Rough figures, taken from calculations and perturbed at random.

The entry for diffusion of interstitial Pt in 4H-carborundum (charge state +2) records the approximate DFT-r2SCAN migration barrier (within the (0 0 1) plane) as about 2.4 eV.
For reference, the approximate DFT-r2SCAN migration barrier (along [1 0 0]) for diffusion of interstitial Sn in polar orthorhombic hafnium(IV) oxide (charge state 0) is 1.8 eV.
Here the migration barrier (in all three dimensions) for diffusion of interstitial H in fluorite-type calcium difluoride (charge state -1) is given by approximate DFT-r2SCAN as 0.65 eV.
In this work, the migration barrier (along [0 0 1]) for Ni migration by the interstitial mechanism in Si2N2O (Cmc21, orthorhombic, charge 0) at the approximate DFT-r2SCAN level is about 0.71 eV.
If you need the migration barrier (in all three dimensions) for diffusion of interstitial Mo in zinc-blende boron monoarsenide (charge state +1, unpaired electrons: 1) (remark: If the spin changes on the way, to 3 unpaired electrons, the barrier in r2SCAN could be as low as 3.10 eV; If the spin changes on the way, to 3 unpaired electrons, the barrier in HSE06 could be as low as 3.05 eV), approximate DFT-HSE06 gives about 3.34 eV.
The approximate DFT-r2SCAN number for the migration barrier (along [0 0 1]) of Ge migration by the interstitial mechanism in ZrSiO4 (I41/amd, zircon-type, charge +4) (remark: r2SCAN's barrier changed by +0.51 eV from the smaller supercell to the larger, so it may not be converged in the cell's size) is 1.42 eV.
Turning to diffusion of interstitial Cu in anatase titanium(IV) oxide (charge state +1), the approximate DFT-HSE06 migration barrier (in all three dimensions) amounts to 0.2 eV.
